NbMo$_3$Fe$_8$ (P3m1) was studied in ML-r2SCAN meta-GGA, where its largest principal plasma frequency equals 2.6 eV.

Within ML-r2SCAN meta-GGA, Ba$_{16}$Mg$_3$InCo$_8$ (I$\bar{4}$2d) is found to have a largest principal plasma frequency of 1.1 eV.

Ru$_6$Bi$_5$Pd (Cmmm) was studied in ML-r2SCAN meta-GGA, where its largest principal plasma frequency equals 3.7 eV.

Within ML-r2SCAN meta-GGA, Co$_8$Bi (I4/mmm) is found to have a largest principal plasma frequency of 5.0 eV.

Within ML-r2SCAN meta-GGA, Zr$_2$CoRu (P4/mmm) is found to have a largest principal plasma frequency of 4.7 eV.

Within ML-r2SCAN+U, Sr$_3$FeTiO$_7$ (I4mm) is found to have a largest principal plasma frequency of 2.1 eV.

Within ML-r2SCAN meta-GGA, Ir2MgAg (R3m) is found to have a largest principal plasma frequency of 6.8 eV.

Ta$_{15}$V$_3$Fe$_{24}$BPd$_2$ (Immm) was studied in ML-r2SCAN meta-GGA, where its largest principal plasma frequency equals 2.7 eV.

Within ML-r2SCAN meta-GGA, HfGa14Ti (Amm2) is found to have a largest principal plasma frequency of 5.3 eV.

Within ML-r2SCAN meta-GGA, La$_{24}$AlCo$_4$Sn$_7$ (P$\bar{6}$2m) is found to have a largest principal plasma frequency of 1.8 eV.

CaRu3B2 (P6/mmm) was studied in ML-r2SCAN meta-GGA, where its largest principal plasma frequency equals 5.3 eV.

Within ML-r2SCAN meta-GGA, GeRh2Al9 (P2/m) is found to have a largest principal plasma frequency of 4.7 eV.

CoRh$_3$As$_4$ (Pm) was studied in ML-r2SCAN meta-GGA, where its largest principal plasma frequency equals 3.3 eV.

BaAgFe$_2$Sn (Imm2) was studied in ML-r2SCAN meta-GGA, where its largest principal plasma frequency equals 2.8 eV.

Within ML-r2SCAN meta-GGA, Sc$_3$MgC (Pmmm) is found to have a largest principal plasma frequency of 2.4 eV.

CdPa2F11 (Ibam) was studied in ML-r2SCAN meta-GGA, where its largest principal plasma frequency equals 0.4 eV.

Within ML-r2SCAN meta-GGA, Sm8Ti2Zn7Au5 (Pmm2) is found to have a largest principal plasma frequency of 3.1 eV.

Fe2VAl (P4/mmm) was studied in ML-r2SCAN meta-GGA, where its largest principal plasma frequency equals 2.0 eV.

Within ML-r2SCAN meta-GGA, CaSc$_2$Au$_4$Zn (R$\bar{3}$m) is found to have a largest principal plasma frequency of 4.1 eV.

Within ML-r2SCAN meta-GGA, MgAgC4Os2 (R-3m) is found to have a largest principal plasma frequency of 4.5 eV.

Within ML-r2SCAN+rVV10, La$_7$GaSb$_2$O$_2$ (I4/mmm) is found to have a largest principal plasma frequency of 3.3 eV.

Within ML-r2SCAN meta-GGA, As5Ge2B8 (P4/mbm) is found to have a largest principal plasma frequency of 3.8 eV.

Within ML-r2SCAN meta-GGA, Sr8PtP2 (C2/m) is found to have a largest principal plasma frequency of 1.7 eV.

Fe$_3$Te$_4$ (C2/m) was studied in ML-r2SCAN meta-GGA, where its largest principal plasma frequency equals 2.8 eV.